# Learned estimates of DFT results for possibly hypothetical materials (not calculations)

ZnSc3N2 (P63/mmc), neutral Zn vacancy, Zn-rich by ML-DFT (r2SCAN) => formation energy 1.47 eV
c-BN(001)–MgCu2 interface by ML-r²SCAN with HSE06 band edges (remark: this method failed a lab check) => E_c − E_F at the interface 3.38 eV
amorphous Te24Sb22S54 by ML-r²SCAN+D3 (remark: a learned potential made the glass) => predicted band gap excluding tail states 1.24 eV
BaZnBi (Pnma), neutral Bi vacancy, Bi-rich by ML-DFT (r2SCAN) => formation energy 2.02 eV